Sc3Pt3Cu2 intermetallic (Immm) was studied in ML-r2SCAN meta-GGA, where its elastic constant (C11) equals 196 GPa.
HfRh4Ir (F-43m) was studied in ML-r2SCAN meta-GGA, where its elastic constant (C11) equals 410 GPa.
vanadium boride (V2B3) (Cmcm) was studied in ML-r2SCAN meta-GGA, where its elastic constant (C11) equals 587 GPa.
Within ML-r²SCAN+rVV10, LiNdHPO3 (C2) is found to have an elastic constant (C11) of 138 GPa.
Within ML-r2SCAN meta-GGA, Zr4NbGa3 (I4/mcm) is found to have an elastic constant (C11) of 212 GPa.
Within ML-r2SCAN meta-GGA, copper antimonide (Cu5Sb) (Cmmm) is found to have an elastic constant (C11) of 178 GPa.
Within ML-r2SCAN meta-GGA, Mg10ZrSc2BRh (P-42m) is found to have an elastic constant (C11) of 98 GPa.
Within ML-r2SCAN meta-GGA, scandium cobalt indium silicide (ScCo4In4Si2) (Cm) is found to have an elastic constant (C11) of 199 GPa.
Within ML-r2SCAN meta-GGA, nickel aluminum germanide (Ni2Al2Ge) (P-3m1) is found to have an elastic constant (C11) of 261 GPa.
Within ML-r2SCAN meta-GGA, Sr6O2S3 (C2/m) is found to have an elastic constant (C11) of 86 GPa.
Within ML-r2SCAN meta-GGA, EuPd2Si2 (P-6) is found to have an elastic constant (C11) of 174 GPa.
europium calcium sulfide (Eu2CaS4) (P21) was studied in ML-r²SCAN and HSE06, where its elastic constant (C11) equals 97 GPa.
Within ML-r2SCAN meta-GGA, Y13Fe2 intermetallic (P-1) is found to have an elastic constant (C11) of 72 GPa.
Hf6Ti6BeFeTe4 (P-62m) was studied in ML-r2SCAN meta-GGA, where its elastic constant (C11) equals 201 GPa.
Within ML-r2SCAN meta-GGA, strontium lanthanum copper sulfide (SrLa2CuS5) (I4/mcm) is found to have an elastic constant (C11) of 103 GPa.
HP-rubidium triborate was studied in ML-r2SCAN meta-GGA, where its elastic constant (C11) equals 123 GPa.
Within ML-r2SCAN meta-GGA, ScAgZn intermetallic (Pnma) is found to have an elastic constant (C11) of 130 GPa.
Within ML-r²SCAN+rVV10 and r²SCAN, SrAg2HfTe4 (I222) is found to have an elastic constant (C11) of 53 GPa.
C4H4ITlO5 (P21/c) was studied in ML-r²SCAN+rVV10, where its elastic constant (C11) equals 27 GPa.
Within ML-r2SCAN meta-GGA, silver rhodium selenide (AgRhSe2) (R-3m) is found to have an elastic constant (C11) of 115 GPa.
Within ML-r²SCAN+U, barium manganese scandium oxide (Ba4Mn3ScO12) (R-3m) is found to have an elastic constant (C11) of 228 GPa.
Within ML-r2SCAN meta-GGA, cesium gadolinium fluoride (Cs2GdF5) (Pnma) is found to have an elastic constant (C11) of 52 GPa.
CaGa8Co2SiB2 (P4mm) was studied in ML-r2SCAN meta-GGA, where its elastic constant (C11) equals 182 GPa.
Tb4ScBe7Pt8 intermetallic (P4/nmm) was studied in ML-r2SCAN meta-GGA, where its elastic constant (C11) equals 204 GPa.
Within ML-r2SCAN meta-GGA, VON (Fdd2) is found to have an elastic constant (C11) of 292 GPa.
La3Mg3Zn4Ga16Sn3Au11 (R-3m) was studied in ML-r2SCAN meta-GGA, where its elastic constant (C11) equals 125 GPa.
Within ML-r2SCAN meta-GGA, Ta15MoS40F (C2) is found to have an elastic constant (C11) of 75 GPa.
Within ML-PBEsol+U, GdCr2Fe12BiO21 (Imm2) is found to have an elastic constant (C11) of 256 GPa.
TaNS (R-3m) was studied in ML-r²SCAN+rVV10, where its elastic constant (C11) equals 243 GPa.
Within ML-r2SCAN meta-GGA, CaMgPd6 intermetallic (P4/mmm) is found to have an elastic constant (C11) of 150 GPa.
Ti4Ta2Nb2Fe intermetallic (P-1) was studied in ML-r2SCAN meta-GGA, where its elastic constant (C11) equals 210 GPa.
Within ML-r2SCAN meta-GGA, Mg4LiPd5 intermetallic (P4/mmm) is found to have an elastic constant (C11) of 126 GPa.